Machine-learning estimates, not calculations

[ML-estimated HSE06] crystalline InGaZnO4, with Ga and Zn ordered in rows, substitutional B on the Zn sublattice paired with a V_In vacancy: binding energy for all-neutral constituents = 2.21 eV
[surrogate HSE06] zinc-blende SiGe in F-43m, complex of phosphorus replacing a silicon atom and ruthenium on the germanium site, an ordered alloy: binding energy (positive if they attract) (P_Si(+1) + Ru_Ge(-1) → P_Si–Ru_Ge(0)) = 0.79 eV
[ML-HSE06] 3C-SiC, first-neighbour pair formed by In on the C sublattice and a single As atom replacing Si: binding energy (positive if they attract) (As_Si(+1) + In_C(0) → As_Si–In_C(+1)) = 0.52 eV
[ML-estimated HSE06] monoclinic HfO2 in P21/c, Te at a site normally held by O next to the P-on-Hf substitution: reaction energy gain for P_Hf(+1) + Te_O(0) → P_Hf–Te_O(+1) = 2.03 eV
[ML-predicted HSE06] diamond-cubic Ge, Te_Ge-Fe_i complex: binding energy (positive if they attract) (Te_Ge(+2) + Fe_i(0) + e⁻ → Te_Ge–Fe_i(+1)) = 0.17 eV
[ML-predicted HSE06] wurtzite GaN in P63mc, Ta substituting for Ga with As occupying one Ga site as its nearest neighbour: complex binding energy, As_Ga(0) + Ta_Ga(0) → As_Ga–Ta_Ga(0) = 0.86 eV
[ML-estimated HSE06] wurtzite ZnO, nearest-neighbor pair of Cu in place of one Zn atom and substitutional As on the Zn sublattice: Fermi-level-dependent binding energy at mid-gap = 0.36 eV
[ML-predicted HSE06] wurtzite AlN, first-neighbour pair formed by the Fe_i defect and the Ni_i defect: fixed-charge binding energy (q = +1) = 0.44 eV
[ML-HSE06] quartz (SiO2) in P3221, single C interstitial immediately neighbouring an extra Cr atom between lattice sites: defect-pair binding energy for C_i(+1) + Cr_i(+1) → C_i–Cr_i(+2) = 0.43 eV
[ML-estimated HSE06] c-In2O3, substitutional selenium on the oxygen sublattice beside an indium atom occupying an oxygen site: complex binding energy for total charge 0 = 0.97 eV
[estimated HSE06] beta-Ga2O3 in C2/m, complex of Be at a site normally held by Ga and a single Ag atom replacing Ga at nearest-neighbour separation: reaction energy gain for Ag_Ga(+1) + Be_Ga(0) → Ag_Ga–Be_Ga(+1) = 0.83 eV
[ML-estimated HSE06] silicon, complex of the Ni-on-Si substitution and interstitial O at nearest-neighbour separation: binding energy of the neutral pair = 0.7 eV
[ML-HSE06] diamond (C), As substituting for C in the first coordination shell of interstitial Na: binding energy (positive if they attract) (As_C(0) + Na_i(+1) + e⁻ → As_C–Na_i(0)) = 1.62 eV
[estimated HSE06] rhombohedral LaAlO3, single O vacancy paired with Cu substituting for Al at nearest-neighbour distance: pair binding energy for a Fermi level at the conduction band's bottom = -0.33 eV
[surrogate HSE06] hexagonal La2O3, Cd on La's site next to Y on La's site: binding energy of the -1 complex = 0.15 eV
[ML-HSE06] monoclinic ZrO2 in P21/c, Ga_Zr substitution next to P replacing an O atom: binding energy associated with Ga_Zr(-1) + P_O(-1) → Ga_Zr–P_O(-2) = 0.79 eV